# A fitted model's guesses for materials that may not exist

Imma MgB7(011) on Fm-3m MgO(100), fit 2 by ML-r2SCAN+rVV10 with HSE06 band edges => VBO (MgB₇ − MgO) 2.43 eV
Fm-3m K₂Te(111) on top of Pa-3 RuS₂(100) by ML-r2SCAN+rVV10 with HSE06 band edges => VBO (K₂Te − RuS₂) 0.44 eV
Cmc2₁ Sr₂Nb₂O₇(010) on top of F-43m CdTe(110) by ML-r2SCAN+rVV10 with HSE06 band edges => VBO (Sr₂Nb₂O₇ − CdTe) -2.54 eV
P4/nmm TmOI(001) on Cc Cu2GeSe3(010) by ML-r2SCAN+rVV10 with HSE06 band edges (remark: 4f levels left out) => VBO (TmOI − Cu₂GeSe₃) -1.29 eV
R-3m RbYS₂(10-14) on top of R-3m CuInO₂(01-12) by ML-r2SCAN+rVV10 with HSE06 band edges => VBO (RbYS₂ − CuInO₂) -0.36 eV
F-43m AlSb(110) on Imm2 SrSi6N8(010) by ML-r2SCAN+rVV10 with HSE06 band edges => VBO (AlSb − SrSi₆N₈) 1.66 eV
Fm-3m NaCl(110) on top of R-3c Al₂O₃(0001) by ML-r2SCAN+rVV10 with HSE06 band edges => VBO (NaCl − Al₂O₃) 0.00 eV
Pm-3m CsHgF3(110) on R-3m Sr2NI(11-20) by ML-r2SCAN+rVV10 with HSE06 band edges => VBO (CsHgF₃ − Sr₂NI) -1.65 eV
P-3m1 CaCd₂P₂(0001) on top of P-4m2 Si₃Ge(110) [diamond structure (100)] by ML-r2SCAN+rVV10 with HSE06 band edges => VBO (CaCd₂P₂ − Si₃Ge) -0.25 eV
I4/mcm SrS₂(112) on top of C2/m Al₂O₃(100) by ML-r2SCAN+rVV10 with HSE06 band edges => VBO (SrS₂ − Al₂O₃) 3.58 eV
Fd-3m ZnGa₂O₄(110) on top of Fdd2 Au₂O₃(110), coincidence cell 2 by ML-r2SCAN+rVV10 with HSE06 band edges => VBO (ZnGa₂O₄ − Au₂O₃) -0.80 eV
Pnnm FeAs2(001) on P41212 MgAs4(100) by ML-r2SCAN+rVV10 with HSE06 band edges => VBO (FeAs₂ − MgAs₄) -0.15 eV
Amm2 KNbO3(010) on P-4m2 AlInP2(100) [zincblende (110)] by ML-r2SCAN+rVV10 with HSE06 band edges => VBO (KNbO₃ − AlInP₂) -3.33 eV
I-42d AgAlTe₂(110) on top of Pnma Sb₂Se₃(100), coincidence cell 2 by ML-r2SCAN+rVV10 with HSE06 band edges => VBO (AgAlTe₂ − Sb₂Se₃) 0.44 eV
Pnnm CaCl₂(110) on top of Fd-3m Si(110) by ML-r2SCAN+rVV10 with HSE06 band edges => VBO (CaCl₂ − Si) -3.61 eV
P2₁ Te₂O₅(001) on top of P4₂/mnm GeO₂(100) by ML-r2SCAN+rVV10 with HSE06 band edges => VBO (Te₂O₅ − GeO₂) 0.18 eV